an ML model of the study of a defect (r2SCAN, against HSE06's band edges) predicts that a K self-interstitial (Kᵢ) in K₂CaMgAs₂ (potassium calcium magnesium arsenide) [P4̄m2, #115] (remark: further charges may be stable) has a mid-gap defect formation energy in the most favourable chemical-potential limit of 0.5 eV. ML-r2SCAN meta-GGA gives intermetallic Bi₆Zn₃Ga [P6₃mc, #186] a bulk elastic modulus of 40 GPa. ML-r2SCAN meta-GGA gives C₁₆H₁₂N₂ [P2₁/c, #14] an ε∞ (r2SCAN) of 3.2. ML-r2SCAN+rVV10 with HSE06 band edges predicts that NaI(100)/Cu₂ZnSnS₄(001) has a valence band offset ΔEv (positive if lower in Cu₂ZnSnS₄) of -1.4 eV. ML-HSE06 + SOC predicts that the AlSb–Zn₀.₁₈₇₅Cd₀.₈₁₂₅S₀.₄₃₇₅Te₀.₅₆₂₅ heterointerface, pseudomorphic on InP(001) (remark: this method failed a lab check) has a valence band offset ΔEv (positive if lower in Zn₀.₁₈₇₅Cd₀.₈₁₂₅S₀.₄₃₇₅Te₀.₅₆₂₅) of 0.8 eV. ML-r2SCAN meta-GGA predicts that amorphous As89Mg11 oxynitride with 32% N (remark: a learned potential made the glass) has an energy of formation (E_form) of -1.4 eV per atom. ML-r2SCAN+rVV10 predicts that TlAgPdBr5 [C2/c] has a plasma frequency ωp of 1.6 eV. ML-HSE06 hybrid DFT gives La₃ThO₅N [P3̄m1, #164] (remark: without LO-TO splitting) a highest phonon wavenumber at q = 0 (without LO–TO splitting) of 594 cm^-1.